Approximate values from a learned model for materials that may not exist:

formula	method	remark	n-type Schottky barrier height [eV]
monolayer MoS2 on Ta(110)	ML-r2SCAN+rVV10 with HSE06 band edges	this method failed a lab check	0.88
WS2 monolayer in contact with Cr(110)	ML-r2SCAN+rVV10 with HSE06 band edges	this method failed a lab check	0.83
SnO monolayer in contact with Al(100)	ML-r2SCAN+rVV10 with HSE06 band edges	this method failed a lab check	1.65
ZrS3 monolayer in contact with AuIn2(111)	ML-r2SCAN+rVV10 with HSE06 band edges	this method failed a lab check	0.10
PtSe2 monolayer in contact with Pd(100)	ML-r2SCAN+rVV10 with HSE06 band edges	this method failed a lab check	1.12
PbI2 monolayer in contact with Pt(111)	ML-r2SCAN+rVV10 with HSE06 band edges	this method failed a lab check	0.59
α-In2Se3 monolayer (tetrahedral In down) in contact with MoSi2(110)	ML-r2SCAN+rVV10 with HSE06 band edges	this method failed a lab check	0.15
SnS2 monolayer in contact with NbSe2	ML-r2SCAN+rVV10 with HSE06 band edges	this method failed a lab check	0.76
PdS2 monolayer in contact with VS2	ML-r2SCAN+rVV10 with HSE06 band edges	this method failed a lab check	1.44
WS2 monolayer in contact with ZrSiTe	ML-r2SCAN+rVV10 with HSE06 band edges	this method failed a lab check	1.14
GaS monolayer in contact with Ru(11-20)	ML-r2SCAN+rVV10 with HSE06 band edges	this method failed a lab check	0.93
monolayer PtSe2 on Zn(10-10)	ML-r2SCAN+rVV10 with HSE06 band edges	this method failed a lab check	0.74